{"formula": "Ir₂MgTa", "sg": "Fm3̄m", "xc": "ML-r2SCAN", "ωp [eV]": 4.91}
{"formula": "Fm-3m Co2MnSi(111) on R-3m Sr3V2O8(0001)", "xc": "ML-r2SCAN+rVV10 with HSE06 band edges", "remark": "this method failed a lab check", "Schottky barrier height for electrons [eV]": 0.68}
{"formula": "Cu₂O₁₁Ta₄", "sg": "C2/c", "case": "vacancy on the tantalum sublattice (VTa)", "xc": "ML-HSE06", "remark": "further charges may be stable", "(0/-) acceptor level above the valence band [eV]": 0.46}
{"formula": "C₃CoO₃Zr", "sg": "I4₁/amd", "xc": "ML-r2SCAN+rVV10", "ΔEf [eV atom⁻¹]": -1.28}
{"formula": "C₁₄H₁₂MnNO", "sg": "Pc", "xc": "ML-r2SCAN+rVV10", "estimated E_gap [eV]": 2.91}
{"formula": "Tl2CS3", "sg": "C2/c", "xc": "ML-r2SCAN+rVV10", "electron effective mass m* [m0]": 0.73}
{"formula": "NbS₃", "sg": "P2₁/c", "case": "bromine-for-sulfur substitution (BrS)", "xc": "ML-HSE06", "remark": "further charges may be stable", "(0/-) acceptor level above the valence band [eV]": 0.66}
{"formula": "Ag(VF6)2", "sg": "P-1", "xc": "ML-r2SCAN+rVV10", "remark": "without LO-TO splitting", "top zone-centre optical mode [cm-1]": 774}
{"formula": "AsLi₄Na₂Sb", "sg": "P6̄m2", "xc": "ML-r2SCAN+rVV10", "valence-band hole effective mass [m0]": 0.59}
{"formula": "C₆K₄N₆V", "sg": "P2₁/c", "case": "carbon antisite on the nitrogen site (C_N)", "xc": "ML-r2SCAN with HSE06 band edges", "remark": "further charges may be stable", "(0/-) acceptor level above the valence band [eV]": 1.91}
{"formula": "Cs₂Cu₃FH₄", "sg": "Cmc2₁", "xc": "ML-r2SCAN", "electron effective mass m* [m0]": 0.74}
{"formula": "BiIrO₆Sr₂", "sg": "R3̄", "case": "(213̄4)-oriented surface, from the bulk band edges", "xc": "ML-r2SCAN", "IP [eV]": 3.90}
{"formula": "AuEuGdTe₃", "sg": "P2₁/m", "case": "(201̄)-oriented surface", "xc": "ML-r2SCAN+rVV10", "electron work function [eV]": 4.15}
{"formula": "Pd₂WY", "sg": "P1̄", "case": "(1̄13)-oriented surface", "xc": "ML-r2SCAN", "electron work function [eV]": 3.89}
{"formula": "63.9HfO₂-20.6ZrO₂-12.4TiO₂-3.1Al₂O₃ glass (mol%)", "xc": "ML-r2SCAN with HSE06's shift", "remark": "a learned potential made the glass; this method failed a lab check", "estimated Tauc bandgap Eg [eV]": 4.42}
{"formula": "In0.625Al0.1875Ga0.1875As/In0.125Al0.875As0.625Sb0.375 on CdS0.6875Te0.3125(001)", "xc": "ML-HSE06+SOC", "remark": "this method failed a lab check", "valence band step from the second layer to the first layer [eV]": -0.05}
{"formula": "Ba₅Ga₂Si₂", "sg": "Ima2", "xc": "ML-r2SCAN", "estimated E_gap [eV]": 0.00}
{"formula": "55.3SiO₂-38.3SrO-6.4Al₂O₃ glass (mol%)", "xc": "ML-r2SCAN", "remark": "a learned potential made the glass", "energy of formation per atom [eV atom⁻¹]": -3.13}
{"formula": "79HfO₂-12GeO₂-9SiO₂ glass (mol%)", "xc": "ML-r2SCAN+rVV10", "remark": "a learned potential made the glass", "dens. [g/cm^3]": 8.20}
{"formula": "Al(111) on Mo-ended MoC(0001) (tungsten carbide structure)", "xc": "ML-r2SCAN+rVV10", "remark": "this method failed a lab check", "work of interfacial separation per unit area [J/m²]": 3.92}
{"formula": "AgN₂NaO₄", "sg": "Fdd2", "xc": "ML-r2SCAN", "shear modulus μ [GPa]": 9.7}
{"formula": "CdTe₂Zn", "sg": "P3m1", "case": "dysprosium-for-cadmium substitution (DyCd)", "xc": "ML-HSE06", "remark": "further charges may be stable; 4f levels left out", "(+/0) donor level above the valence band [eV]": 1.69}
{"formula": "GeO₄S", "sg": "P4₂/m", "xc": "ML-r2SCAN", "remark": "without LO-TO splitting", "top zone-centre optical mode [cm-1]": 1177}
{"formula": "LuO₆SnSr", "sg": "P312", "xc": "ML-r2SCAN", "bulk modulus B0 [GPa]": 90}